Estimates for ideal, clean interfaces

Q: What does estimated r2SCAN+rVV10 give for Zr(0001) on YVO4(110) (zircon structure) (remark: this method failed a lab check: a work of adhesion's change between two substrates)?
A: The reversible work per unit area to separate the interface into two free surfaces is 2.28 J/m^2.

Q: What does estimated r2SCAN+rVV10 give for the I4/mmm TaNi2(112)/F-43m GaSb(100) interface (remark: this method failed a lab check: work of separation)?
A: The work per unit area to separate the interface into two free surfaces is 3.29 J/m^2.

Q: What does estimated r2SCAN+rVV10 give for the P6_3/mmc V2AlC(0001)/I4/m Ti5Se4(110) interface?
A: The work per unit area to separate the interface into two free surfaces is 2.51 J/m^2.

Task: estimate the estimated r2SCAN+rVV10 result for the Pm-3m LaPb3(100)/I4/mcm Co2B(110) interface.
Answer: work per unit area to separate the interface into two free surfaces 3.11 J/m^2

Task: estimate the estimated r2SCAN+rVV10 result for the Fm-3m Au(110)/Fm-3m Na2O(111) interface (remark: this method failed a lab check: work of separation).
Answer: work per unit area to separate the interface into two free surfaces 0.79 J/m^2

Q: What does estimated r2SCAN+rVV10 give for the R-3c PrAlO3(10-14)/Pbca HfO2(010) interface?
A: The work per unit area to separate the interface into two free surfaces is 2.37 J/m^2.

Task: estimate the estimated r2SCAN+rVV10 result for Pm-3m SrMg(111) on Pbcn W2C(101).
Answer: work per unit area to separate the interface into two free surfaces 2.89 J/m^2

Q: What does estimated r2SCAN+rVV10 give for P-31m CdAs2O6(10-12) on Fm-3m Rb2SnCl6(100)?
A: The work per unit area to separate the interface into two free surfaces is 0.39 J/m^2.

Task: estimate the estimated r2SCAN+rVV10 result for P63/mmc Re(10-11) on Fm-3m Pt(110).
Answer: work per unit area to separate the interface into two free surfaces 5.65 J/m^2

Task: estimate the estimated r2SCAN+rVV10 result for the TaN-terminated ε-TaN-type TaN(0001)/CuZn(110) interface (remark: this method has passed no lab check, and failed one on pairs that react).
Answer: reversible work per unit area to separate the interface into two free surfaces 2.05 J/m^2

Task: estimate the estimated r2SCAN+rVV10 result for the P6/mmm YSi2(11-20)/Fddd InOF(011) interface (remark: this method failed a lab check: work of separation).
Answer: work per unit area to separate the interface into two free surfaces 1.06 J/m^2

Q: What does estimated r2SCAN+rVV10 give for Fm-3m PbS(100) on P4/nmm BaHfN2(001)?
A: The work per unit area to separate the interface into two free surfaces is 0.98 J/m^2.

Q: What does estimated r2SCAN+rVV10 give for the I4/mcm Fe2B(001)/Pnma HfSi(210) interface?
A: The work per unit area to separate the interface into two free surfaces is 4.05 J/m^2.

Task: estimate the estimated r2SCAN+rVV10 result for the Pm-3m Ti3AlC(100)/Fm-3m Ca(100) interface.
Answer: work per unit area to separate the interface into two free surfaces 1.57 J/m^2

Q: What does estimated r2SCAN+rVV10 give for the P6_3/mmc Ta2GaC(0001)/Pm-3m ScRh3(110) interface?
A: The work per unit area to separate the interface into two free surfaces is 5.74 J/m^2.

Task: estimate the estimated r2SCAN+rVV10 result for Pm-3n Mo3Si(111) on I41md NbP(101).
Answer: work per unit area to separate the interface into two free surfaces 3.99 J/m^2